Machine-learning estimates, not calculations

When the complex formed by a Ta-for-Hf substitution and a Be-for-Hf substitution (Ta_Hf–Be_Hf) in monoclinic hafnium(IV) oxide is calculated with ML-hybrid DFT (HSE06) (remark: shallow levels aren't counted), the (2−/3−) CTL above the VBM is 5.54 eV.
We ran ML-predicted hybrid DFT (HSE06) on the complex formed by a Ta-for-Al substitution and a Sn-for-Al substitution (Ta_Al–Sn_Al) in aluminium nitride (AlN) and found that its complex binding energy for Sn_Al^• + Ta_Al^× -> (Sn_Al-Ta_Al)^• (isolated defects minus complex) is 0.71 eV.
We ran ML-hybrid DFT (HSE06) on the complex formed by a Ga interstitial and a F interstitial (Ga_i–F_i) in gallium mononitride (GaN) and found that its complex binding energy for neutral pair from neutral constituents (isolated defects minus complex) is 3.63 eV.
We ran ML-estimated hybrid DFT (HSE06) on the complex formed by a substitutional Zn impurity and a substitutional Al impurity (Zn_Ge–Al_Ge) in germanium (Ge) and found that its complex binding energy for EF at the VBM (isolated defects minus complex) is -0.13 eV.
We ran ML-estimated hybrid DFT (HSE06) on the complex formed by a Co interstitial and a Nb-for-Mg substitution (Co_i–Nb_Mg) in magnesium monoxide (MgO) (remark: shallow levels aren't counted) and found that its (2+/+) CTL above the VBM is 4.64 eV.
We ran estimated hybrid DFT (HSE06) on the complex formed by a Mo-for-W substitution and a Be-for-W substitution (Mo_W–Be_W) in 2H-tungsten(IV) sulfide (space group #194) (remark: shallow levels aren't counted) and found that its (−/2−) CTL above the VBM is 0.66 eV.
When Zn on La's site next to interstitial H in hexagonal La2O3 (space group P-3m1) is calculated with ML-estimated hybrid DFT (HSE06), the complex binding energy for Zn_La′′′ + H_i′ -> (Zn_La-H_i)′′′′ (isolated defects minus complex) is 0.01 eV.
When Al on Ga's site next to Cl on As's site in zinc-blende GaAs (space group F-43m) is calculated with ML-estimated hybrid DFT (HSE06), the complex binding energy for Al_Ga^× + Cl_As^•• -> (Al_Ga-Cl_As)^•• (isolated defects minus complex) is 0.16 eV.
When the complex formed by a S interstitial and a Mg-for-Mo substitution (S_i–Mg_Mo) in 2H-moly disulfide (space group #194) is calculated with ML-predicted hybrid DFT (HSE06), the complex binding energy for neutral pair from neutral constituents (isolated defects minus complex) is 2.44 eV.
When Ag on Al's site next to a vacancy of As in zinc-blende AlAs (space group F-43m) is calculated with surrogate hybrid DFT (HSE06), the complex binding energy for neutral pair from neutral constituents (isolated defects minus complex) is 2.73 eV.
When the complex formed by a Mg-for-Si substitution and a Ga-for-N substitution (Mg_Si–Ga_N) in sinoite (disilicon dinitride oxide) is calculated with ML-estimated hybrid DFT (HSE06), the complex binding energy for Ga_N^• + Mg_Si′ -> (Ga_N-Mg_Si)^× (isolated defects minus complex) is 3.22 eV.
When the complex formed by a Nb-for-Ga substitution and a Cl-for-O substitution (Nb_Ga–Cl_O) in monoclinic gallium sesquioxide is calculated with surrogate hybrid DFT (HSE06), the complex binding energy for neutral pair from neutral constituents (isolated defects minus complex) is -0.03 eV.